Machine-learning estimates, not calculations

An extra H atom between lattice sites adjacent to a single Se atom replacing O in wurtzite ZnO was studied in ML-predicted HSE06, where its binding energy (positive if they attract) (Se_O(0) + H_i(+1) → Se_O–H_i(+1)) equals 0.09 eV.

H on interstitial sites carrying total charge +1 in MoS2 (bulk 2H) was studied in surrogate r2SCAN, where its activation energy for migration equals 0.84 eV.

Within surrogate HSE06, a vacant Ge site directly beside the Fe interstitial in germanium is found to have a complex binding energy for total charge -2 of 1.76 eV.

Ta migration by the interstitial mechanism in WS2 in P63/mmc (bulk 2H, charge +2) was studied in ML-predicted r2SCAN, where its long-range migration barrier equals 1.54 eV.

Re at a Zr site beside F on the O site in baddeleyite (ZrO2) was studied in ML-estimated HSE06, where its binding energy (positive if they attract) (F_O(+1) + Re_Zr(+3) → F_O–Re_Zr(+4)) equals -0.63 eV.

As on Te's site next to interstitial K in ZnTe in F-43m was studied in ML-HSE06, where its binding energy (Fermi level at the conduction band's bottom) equals 0.53 eV.

Within ML-estimated HSE06, P replacing a Cu atom next to an extra, interstitial Cl atom in Cu2O in Pn-3m is found to have a neutral complex dissociation energy of 0.47 eV.

Mo migration by the interstitial mechanism in CaF2 in Fm-3m (fluorite-type, charge 0) was studied in ML-predicted r2SCAN, where its activation energy for migration equals 1.24 eV.

Within ML-predicted HSE06, a Te_C substitution next to an extra, interstitial Na atom in 4H-SiC (remark: shallow levels aren't counted) is found to have a ε(+3/+1) above the valence band maximum of 1.83 eV.

An extra H atom between lattice sites next to K at a site normally held by Hf in HfZrO4 in Pc (an ordered alloy) was studied in ML-HSE06 (remark: shallow levels aren't counted), where its ε(+2/+1) above the valence band maximum equals 0.88 eV.

Within ML-r2SCAN, migration of interstitial I in TiO2 in I41/amd (anatase, charge +1) is found to have an energy barrier for diffusion (excluding formation) of 1.06 eV.

Within ML-predicted HSE06, the first-neighbour pair formed by one Hf atom in place of a host B atom and Ge on the B sublattice in bulk hexagonal BN is found to have a binding energy (positive if they attract) (Fermi level at the valence band's top) of -0.71 eV.

Ga_i [-1] in C in Fd-3m (diamond-cubic) was studied in ML-r2SCAN, where its migration barrier equals 4.13 eV.

Within ML-HSE06, a vacancy left by a missing O atom next to a vacant N site in Si2N2O in Cmc21 (remark: shallow levels aren't counted) is found to have a ε(+3/+1) referenced to the valence band edge of 0.7 eV.

Within ML-r2SCAN, Sn interstitial in charge state 0 in zinc-blende ZnSe is found to have a long-range migration barrier of 0.67 eV.

Within ML-HSE06, Cd substituting for La paired with substitutional Zr on the La site at nearest-neighbour distance in hexagonal La2O3 is found to have a neutral complex dissociation energy of 4.42 eV.

Within ML-estimated HSE06, a H atom at an interstitial site beside a H atom at an interstitial site in cubic Y2O3 (remark: shallow levels aren't counted) is found to have a 0/-2 level relative to the VBM of 4.08 eV.

Ag on Ga's site next to interstitial C in In0.5Ga0.5As, with In and Ga in alternate (001) planes (the real alloy is mostly random) was studied in surrogate HSE06, where its charge-neutral pair binding energy equals 1.58 eV.

Within ML-estimated HSE06, Al on Ge's site next to Br on O's site in rutile GeO2 (remark: shallow levels aren't counted) is found to have a CBM-referenced depth of ε(+2/+1) of 3.45 eV.

Within ML-HSE06, Hf on Al's site next to Mn on Al's site in theta-Al2O3 (remark: shallow levels aren't counted) is found to have a transition level above valence band (+1/0) of 2.62 eV.

A nearest-neighbor pair of a Ni interstitial and B on the Si site in SiGe, ordered as zinc blende (the real alloy is random) was studied in ML-HSE06 (remark: shallow levels aren't counted), where its ε(0/-1) referenced to the valence band edge equals 0.44 eV.

Within surrogate r2SCAN, Pt hopping via vacancies in Ni in Fm-3m (fcc, on Ni's site, paired with a vacancy of Ni) is found to have a diffusion barrier of 1.42 eV.

Within surrogate HSE06, a S_Si substitution paired with a Fe atom at an interstitial site in silicon is found to have a binding energy of the pair in charge state +1 of 0.73 eV.

Within estimated HSE06, K at a site normally held by Sr as a nearest neighbour of the B_Ti substitutional defect in antiferrodistortive SrTiO3 (remark: shallow levels aren't counted) is found to have a 0/-1 charge-state transition energy above the VBM of 0.67 eV.